crystal; space group; theory; crystal binding energy relative to isolated atoms [eV atom⁻¹]
MgPd2ZnGa; Pm; ML-r2SCAN meta-GGA; 3.42
TcHfTeSe₆; #146; ML-r²SCAN+rVV10; 4.14
Ca₃Sn₂Bi₁₀Sb₁₈; #5; ML-r²SCAN+rVV10; 2.90
Ti₉CrMo₃Ir₇Pb₂; #166; ML-r2SCAN meta-GGA; 6.01
TaAsS₄; #12; ML-r²SCAN+rVV10; 4.61
AuS₂IO₈; #62; ML-r²SCAN+rVV10; 3.72
Zr₆CuAl; #123; ML-r2SCAN meta-GGA; 5.32
Sc₂TeAu; #123; ML-r2SCAN meta-GGA; 4.41
Sr₂SiO₄; #164; ML-r2SCAN meta-GGA; 6.00
Cs₂Mn₂O₃; #12; ML-r2SCAN meta-GGA; 4.04
Mg8Ir2Cu; Cm; ML-r2SCAN meta-GGA; 3.09
ZnCd7Te16; R-3; ML-r²SCAN+rVV10; 2.40